These calculated values have been blurred a little, so none is exact

Calculations on a complex of N substituting for O and the Al_Zr substitutional defect at nearest-neighbour separation in monoclinic ZrO2 with approximate HSE06 yield an energy lowering upon pairing, Al_Zr(-1) + N_O(+4) → Al_Zr–N_O(+3) of 2.8 eV. With approximate HSE06, we obtain for the nearest-neighbour pair of Y occupying one Hf site and Zr substituting for Hf in polar orthorhombic HfO2 a +1/0 charge-state transition energy above the VBM of 0.85 eV. Calculations on a nearest-neighbor pair of a C_O substitution and carbon replacing an oxygen atom in alpha-Al2O3 (R-3c) with approximate HSE06 (remark: a level of C_O–C_O may be missing) yield a charge-neutral pair binding energy of 3.62 eV. With approximate HSE06, we obtain for a nearest-neighbor pair of a vacancy on the C site and a missing C atom in 3C-SiC (F-43m) a binding energy of the pair in charge state +2 of 1.5 eV. Calculations on substitutional C on the N sublattice paired with In substituting for Ga in wurtzite GaN with approximate HSE06 yield a binding energy evaluated at mid-gap of -0.01 eV. With approximate HSE06, we obtain for a single La atom replacing Hf and substitutional Y on the Hf site on neighbouring sites in Hf0.5Zr0.5O2 in hafnia's polar orthorhombic form, with Hf and Zr in alternate (001) planes a stabilization energy of the pair in La_Hf(-1) + Y_Hf(-1) → La_Hf–Y_Hf(-2) of -0.16 eV. Calculations on Ga on Si's site next to Zr on Si's site in quartz (SiO2) (P3221) with approximate HSE06 yield a binding energy in the neutral charge state of 0.39 eV. Calculations on Ca on Al's site next to Zr on Al's site in w-AlN with approximate HSE06 yield an energy gain upon Ca_Al(-1) + Zr_Al(0) → Ca_Al–Zr_Al(-1) of -0.01 eV. Calculations on substitutional Te on the Si sublattice beside a Te_Si substitution in diamond cubic Si with approximate HSE06 yield a transition level above valence band (+1/0) of 0.87 eV.